Within ML-r²SCAN+rVV10 with HSE06 band edges, Sr on K's site in K3BAs2 [C2/c] (in the growth that favours it most) (remark: further charges may be stable) is found to have an energy of formation for net charge +1 with the electron chemical potential at the VBM of -0.43 eV.
An arsenic-on-silicon substitution in cordierite (Al₄Mg₂Si₅O₁₈) (in the growth that favours it most) was studied in ML-r²SCAN with HSE06 band edges (remark: further charges may be stable), where its energy of formation for net charge +1 with the electron chemical potential at the VBM equals -1.99 eV.
A barium-on-oxygen substitution in Bi₂O₅S [Aem2] (in the growth that favours it most) was studied in ML-r²SCAN+rVV10 with HSE06 band edges (remark: further charges may be stable), where its energy of formation for net charge +1 with the electron chemical potential at the VBM equals 2.93 eV.
In on Zn's site in Zn2Si2AsP3 [C2] (in the growth that favours it most) was studied in ML-r²SCAN with HSE06 band edges (remark: further charges may be stable), where its energy of formation for net charge +1 with the electron chemical potential at the VBM equals -0.52 eV.
Interstitial H in YAgSe2 [P212121] (in the growth that favours it most) was studied in ML-r²SCAN with HSE06 band edges (remark: further charges may be stable), where its energy of formation for net charge +1 with the electron chemical potential at the VBM equals 0.86 eV.
A fluorine self-interstitial in AuBaSeF [Cmme] (in the growth that favours it most) was studied in ML-r²SCAN with HSE06 band edges (remark: further charges may be stable), where its energy of formation for net charge +1 with the electron chemical potential at the VBM equals 1.80 eV.
Within ML-r²SCAN+rVV10 with HSE06 band edges, an yttrium-on-cesium substitution in CsAsSe₂ [Pbca] (in the growth that favours it most) (remark: further charges may be stable) is found to have an energy of formation for net charge +1 with the electron chemical potential at the VBM of 1.69 eV.
Within ML-r²SCAN with HSE06 band edges, a nitrogen-on-sulfur substitution in cubic In₅AgS₈ (in the growth that favours it most) (remark: further charges may be stable) is found to have an energy of formation for net charge +1 with the electron chemical potential at the VBM of 3.09 eV.